Output of a DFT surrogate for known or invented materials.

YScAs2 (R-3m); ML-r2SCAN meta-GGA; predicted band-gap energy 0.00 eV
Cu2MgSe3 (Cc); ML-r2SCAN+rVV10; predicted band-gap energy 0.00 eV
Gd2U3SnPb6O20 (Pmm2); ML-r2SCAN meta-GGA; predicted band-gap energy 1.54 eV
KInSnBi2Pd2 (Pn-3m); ML-r2SCAN+rVV10; predicted band-gap energy 0.00 eV
Ba6MgPd2W3O18 (I4/mmm); ML-r2SCAN meta-GGA; predicted band-gap energy 1.03 eV
Zr8P3N9 (R-3m); ML-r2SCAN+rVV10; predicted band-gap energy 0.00 eV
KMgPO4 (Pna21); ML-TASK; predicted band-gap energy 7.24 eV
BaCaMg (Imma); ML-r2SCAN meta-GGA; predicted band-gap energy 0.00 eV